Estimates, from a fitted model

Columns: ML-estimated electronic permittivity; ML-estimated Debye temperature [K]; ML-estimated volume per atom [Å³]; ML-estimated highest phonon frequency ω_max [cm⁻¹]; ML-estimated bulk modulus B [GPa]
Nd<sub>2</sub>MnCoSe<sub>6</sub>: 11.5, 230, 22.2, 242, 62
Br<sub>3</sub>Rh: 6.1, 160, 25.5, 247, 23.5
LaCr<sub>0.93</sub>Mg<sub>0.07</sub>O<sub>3</sub>: 5.1, 530, 11.72, 719, 184
CoFeO<sub>3</sub> [R-3]: 7.6, 580, 9.47, 644, 223
TlScO<sub>2</sub>: 5.8, 310, 14.96, 555, 99
Dy<sub>2</sub>Li<sub>2</sub>S<sub>7</sub>: 6.1, 300, 19.84, 441, 56
MgRh<sub>0.01</sub>Cr<sub>1.99</sub>Se<sub>4</sub>: 7.4, 270, 21.6, 313, 74
BiTiO3: 7.0, 360, 12.52, 710, 124
Lu<sub>2</sub>Se<sub>3</sub>: 6.4, 220, 27.0, 199, 55
Nb<sub>0.04</sub>Rb<sub>0.96</sub>F: 1.89, 220, 23.1, 211, 27.7
Ca<sub>3</sub>ZnNb<sub>2</sub>O<sub>9</sub>: 4.41, 480, 12.11, 811, 146
VCl<sub>5</sub>: 4.31, 170, 26.2, 518, 9.5
CaHf4O9: 4.10, 470, 12.16, 799, 185
NF5: 1.93, 170, 13.42, 1562, 5.7
KNbGeO5: 3.62, 410, 14.65, 974, 75
Ce2CdS4: 5.7, 250, 25.2, 310, 68
Fe0.53Cu0.47Cr2S4: 11.5, 380, 17.34, 391, 89
LiYSe<sub>2</sub>: 5.7, 270, 23.3, 257, 42.3
CoRhF<sub>6</sub>: 3.11, 320, 12.24, 577, 28.5
Sr<sub>2</sub>Cd<sub>4</sub>Sb<sub>6</sub>Eu<sub>2</sub>Zn: 15.3, 190, 29.7, 174, 38.5
NaLaCHfN4: 5.0, 340, 14.59, 1850, 93
VHo0.78Bi0.22O4: 4.35, 380, 13.57, 903, 132
Mg<sub>3</sub>Zn<sub>6</sub>GaFeN<sub>8</sub>: 5.6, 500, 11.70, 692, 143
CuNa2Nb4O12: 4.65, 460, 11.96, 904, 114
Ge<sub>2</sub>In<sub>2</sub>S<sub>4</sub>Se: 8.7, 220, 23.0, 348, 35.2
Li<sub>3</sub>GeBr<sub>7</sub>: 3.37, 160, 26.6, 339, 15.3
Mg<sub>15</sub>S<sub>13</sub>Se<sub>2</sub>: 5.1, 500, 18.06, 329, 73
Ru<sub>2</sub>Nb<sub>2</sub>O<sub>9</sub>: 8.7, 490, 11.50, 839, 195
CdAu2O4: 6.4, 280, 12.79, 635, 135
HoPb2N5: 8.0, 230, 16.28, 1170, 63
Al<sub>0.56</sub>Ga<sub>0.44</sub>N: 4.51, 760, 10.86, 769, 206
Nd3Sc3Pt2O13: 4.82, 430, 12.73, 709, 175